At the ML-r²SCAN level, a neutral Mg vacancy in Tb2PtMg [P21/m] (Mg-rich) shows an E_f of 1.12 eV. At the ML model of a dielectric-dependent hybrid+SOC level, the junction between β-AlxIn1−xGaO3 (x = 0.75) and β-Al1.25In0.25Ga0.5O3, strained to β-In0.25Ga1.75O3 (010) (remark: this method failed a lab check) shows a CBO (β-Al1.25In0.25Ga0.5O3 relative to β-Al0.75In0.25GaO3) of 0.22 eV.